Surrogate-model predictions

{"formula": "cubic ScPd3(111) on top of trigonal GeO2(10-10)", "xc": "estimated r²SCAN+rVV10", "remark": "this method failed a lab check: work of separation", "work of separation (WoS) [J m⁻²]": 3.1}
{"formula": "hexagonal SrCuAs(10-10) on top of kesterite-type Cu2ZnGeTe4(001)", "xc": "estimated r²SCAN+rVV10", "work of separation (WoS) [J m⁻²]": 1.3}
{"formula": "Fm-3m HfN(100) on Im-3m Na(100)", "xc": "estimated r²SCAN+rVV10", "work of separation (WoS) [J m⁻²]": 0.6}
{"formula": "Fm-3m Cu(100) on P4/mmm TiAlN2(001) [rock salt (100)]", "xc": "estimated r²SCAN+rVV10", "work of separation (WoS) [J m⁻²]": 2.2}
{"formula": "tetragonal Ca4Sb2O(001) on top of orthorhombic BaCl2(100)", "xc": "estimated r²SCAN+rVV10", "work of separation (WoS) [J m⁻²]": 0.6}
{"formula": "Pm-3m YPd3(110) on I4/mmm In(101)", "xc": "estimated r²SCAN+rVV10", "work of separation (WoS) [J m⁻²]": 2.9}
{"formula": "face-centered cubic Au(111) on top of inverse perovskite Ti3InN(111)", "xc": "estimated r²SCAN+rVV10", "work of separation (WoS) [J m⁻²]": 3.6}
{"formula": "Fm-3m ZrO2(111) on R-3 ZnPdF6(0001)", "xc": "estimated r²SCAN+rVV10", "work of separation (WoS) [J m⁻²]": 0.9}
{"formula": "Pt3Sn(111) on SrMoO4(112) (scheelite structure)", "xc": "estimated r²SCAN+rVV10", "remark": "this method failed a lab check: a work of adhesion's change between two substrates", "interfacial cleavage energy [J m⁻²]": 0.7}
{"formula": "face-centered cubic Pt(111) on top of cubic V3Ge(100)", "xc": "estimated r²SCAN+rVV10", "work of separation (WoS) [J m⁻²]": 5}
{"formula": "P63/mmc WSe2(0001) on P42/ncm AuBr(001)", "xc": "estimated r²SCAN+rVV10", "work of separation (WoS) [J m⁻²]": 0.2}
{"formula": "rhombohedral Bi(01-12) on top of tetragonal CuGaSe2(110)", "xc": "estimated r²SCAN+rVV10", "remark": "this method failed a lab check: work of separation", "work of separation (WoS) [J m⁻²]": 0.5}